Estimates for ideal, clean interfaces

I4/mmm NbGa3(001) on Fd-3m LuRh2(100) by ML-r²SCAN+rVV10 => work of separation 3.8 J m⁻²
rhombohedral TlSbTe<sub>2</sub>(11-20) with a rutile-type RuO<sub>2</sub>(110) overlayer by ML-r²SCAN+rVV10 (remark: this method failed a lab check: work of separation) => work of separation 0.88 J m⁻²